hexagonal YCu<sub>2</sub>Zn<sub>3</sub> (space group #191); ML-r2SCAN; interband ε<sub>2</sub> at 0.75 eV: 49.3
hexagonal Co<sub>3</sub>MgAl<sub>3</sub>Ge<sub>2</sub> (space group #189); ML-r2SCAN; imaginary part of the dielectric function at 633 nm: 17.5
orthorhombic Li<sub>3</sub>TlGa<sub>2</sub>O<sub>6</sub> (space group #36); ML-r2SCAN+rVV10; energy separation between the two highest valence bands: 0.011 eV
AlGeTaO6 (space group P42nm, no. 102); ML-r2SCAN; P-wave velocity V<sub>P</sub>: 7.81 km s⁻¹
Sr2YMoO6 (space group C2/m); ML-r2SCAN+U and HSE06; frequency of the strongest IR mode: 488 cm⁻¹
hexagonal Hf<sub>3</sub>Ti<sub>9</sub>Ir<sub>4</sub> (space group #194); ML-r2SCAN; magnetization M: 0.001 μB per atom
orthorhombic In<sub>10</sub>Si<sub>12</sub>Sb<sub>6</sub>Te<sub>3</sub>Se<sub>5</sub> (space group #42); ML-r2SCAN+rVV10; B/G ratio: 1.77
triclinic RhVF<sub>6</sub> (space group #2); ML-r2SCAN; CB1–CB2 separation within the CBM spin channel: 0.26 eV